These calculated values have been blurred a little, so none is exact.

The approximate HSE number for the migration barrier (in all three dimensions) of vacancy-assisted diffusion of substitutional Zr on Al sites in wurtzite aluminum nitride (q=-2) is 3.37 eV.
Within approximate r²SCAN, the upper bound on the migration barrier (within the (0 0 1) plane) for S diffusing interstitially in wurtzite beryllium oxide (q=+2) comes to about 0.8 eV.
With the approximate r2SCAN+rVV10 with HSE06 band edges functional, the conduction offset (film less substrate) for the trigonal GeO2(10-10)/monoclinic Nb2O5(100) heterointerface works out to about 0.09 eV.
For the junction between HgMgSe (Hg fraction 0.6875) and ZnTe, (110) orientation, at the in-plane lattice constant of ZnTe, the electron barrier from the first layer into the second at the approximate HSE06 with spin–orbit coupling level of theory is about 2.0 eV.
Result for the complex formed by a N-on-O substitution and interstitial H (N_O–H_i) in baddeleyite (zirconia), approximate r²SCAN level, metastable transition level above valence band (+4/+3): about 0.9 eV.
Next is the AuAl2(111)–single-layer ZrSe2 interface, where approximate r2SCAN+rVV10 puts the unrelaxed work of separation at 0.34 J/m².
